Machine-learning estimates, not calculations

crystal & functional & remark & result \\
\hline
Co$_{2}$B(101) on top of TiB(101) & surrogate r²SCAN+rVV10 & - & separation work 4.63 J/m² \\
R-3m RbSmO2(10-14) on F-43m BN(110) & surrogate r²SCAN+rVV10 & - & separation work 1.08 J/m² \\
Th(100) on top of GaP(100) & surrogate r²SCAN+rVV10 & this method failed a lab check: work of separation & separation work 3.29 J/m² \\
V$_{8}$N(110) on top of ScB$_{2}$(10$\bar{1}$1) & surrogate r²SCAN+rVV10 & - & separation work 4.1 J/m² \\
LiPd(10$\bar{1}$0) on top of LaLuO$_{3}$(100) & surrogate r²SCAN+rVV10 & this method failed a lab check: work of separation & separation work 1.44 J/m² \\
R-3 ZnTiO3(0001) on F-43m ZnTe(111)B & surrogate r²SCAN+rVV10 & - & separation work 0.96 J/m² \\
Re(0001) on top of BP(111)B & surrogate r²SCAN+rVV10 & this method failed a lab check: work of separation & separation work 3.31 J/m² \\
Pm-3m TiIr3(100) on Imm2 Cu2GeTe3(010) & surrogate r²SCAN+rVV10 & - & separation work 2.78 J/m² \\
I4/mmm TiAl3(001) on Fd-3m LiGa(100) & surrogate r²SCAN+rVV10 & - & separation work 2.13 J/m² \\
Cu$_{2}$GeTe$_{3}$(010) on top of AgGaSe$_{2}$(101) & surrogate r²SCAN+rVV10 & this method failed a lab check: work of separation & separation work 0.36 J/m² \\
Bi(01$\bar{1}$2) on top of BeO$_{2}$H$_{2}$(001) & surrogate r²SCAN+rVV10 & this method failed a lab check: work of separation & separation work 0.26 J/m² \\
ThO$_{2}$(111) on top of ScAl$_{3}$C$_{3}$(0001) & surrogate r²SCAN+rVV10 & - & separation work 1.17 J/m² \\
cubic ZnS(110) on top of CaNb$_{2}$O$_{6}$(100) & surrogate r²SCAN+rVV10 & - & separation work 0.46 J/m² \\
Ta(100) on top of Hf$_{2}$Ge(211) & surrogate r²SCAN+rVV10 & - & separation work 3.8 J/m² \\
NbPd$_{3}$(112) on top of La$_{4}$Ti$_{3}$O$_{12}$(0001) & surrogate r²SCAN+rVV10 & this method failed a lab check: work of separation & separation work 1.7 J/m² \\
Au(100) on top of Ac$_{2}$O$_{3}$(0001) & surrogate r²SCAN+rVV10 & this method failed a lab check: work of separation & separation work 1.42 J/m² \\
MgAg(111) on top of NaCl(100) & surrogate r²SCAN+rVV10 & this method failed a lab check: work of separation & separation work 0.41 J/m² \\
Tm(10$\bar{1}$0) on top of LuIr$_{2}$(111) & surrogate r²SCAN+rVV10 & - & separation work 4.33 J/m² \\
P63/mmc V2AlC(0001) on I-42d AgAlTe2(103) & surrogate r²SCAN+rVV10 & this method failed a lab check: work of separation & separation work 2.57 J/m² \\
P6/mmm YCu5(0001) on P4/mbm Ta3B2(110) & surrogate r²SCAN+rVV10 & - & separation work 3.92 J/m² \\
TaB(001) on top of CaTe(100) & surrogate r²SCAN+rVV10 & this method failed a lab check: work of separation & separation work 1.66 J/m² \\
NaErS$_{2}$(10$\bar{1}$1) on top of Mg$_{2}$Ge(111) & surrogate r²SCAN+rVV10 & - & separation work 0.75 J/m² \\
P-3m1 MgBr2(0001) on C2221 Y3TaO7(110) & surrogate r²SCAN+rVV10 & - & separation work 0.32 J/m² \\
NdPt$_{2}$(110) on top of RbDyO$_{2}$(10$\bar{1}$4) & surrogate r²SCAN+rVV10 & this method failed a lab check: work of separation & separation work 1.38 J/m² \\
HfIr$_{3}$(100) on top of Ba$_{4}$Sb$_{2}$O(001) & surrogate r²SCAN+rVV10 & this method failed a lab check: work of separation & separation work 1.97 J/m² \\
AgBr(100) on top of NaInSe$_{2}$(10$\bar{1}$4) & surrogate r²SCAN+rVV10 & - & separation work 0.75 J/m² \\
P4/nmm NdOCl(001) on Pnnm Bi2O2S(110) & surrogate r²SCAN+rVV10 & - & separation work 0.34 J/m² \\
Pd(001) on TiN(110) (rock salt structure) & surrogate r²SCAN+rVV10 & this method has passed no lab check, and failed one on pairs that react & ideal work of separation (W$_{sep}$) 3.48 J/m² \\
PtGe(001) on top of RbF(100) & surrogate r²SCAN+rVV10 & this method failed a lab check: work of separation & separation work 0.36 J/m² \\
Ni(100) on top of RbAlF$_{4}$(111) & surrogate r²SCAN+rVV10 & this method failed a lab check: work of separation & separation work 0.57 J/m² \\
ScSb(100) on top of PbS(100) & surrogate r²SCAN+rVV10 & this method failed a lab check: work of separation & separation work 1.25 J/m² \\
PdCoO$_{2}$(0001) on top of LiF(100) & surrogate r²SCAN+rVV10 & this method failed a lab check: work of separation & separation work 0.85 J/m² \\